* CsSmSiS<sub>4</sub> in No. 19, Cs on the Sm site (CsSm), at the chemical potential limit most favorable to the defect: ML-r2SCAN+rVV10 with HSE06 band edges (remark: further charges may be stable) formation energy for E<sub>F</sub> in the middle of the band gap 1.1 eV
* In2OsO5 in Cmcm, O vacancy, in the growth that favours it most: ML-r2SCAN with HSE06 band edges (remark: further charges may be stable) formation energy for E<sub>F</sub> in the middle of the band gap 1.5 eV
* amorphous Zn-Ga-Ge-O (cation ratio Zn:Ga:Ge = 52:42:6): ML-r2SCAN+rVV10 (remark: a learned potential made the glass) E<sub>form</sub> -1.8 eV per atom
* Hf<sub>3</sub>AuC<sub>2</sub> in No. 194: ML-r²SCAN K<sub>0</sub> 183 GPa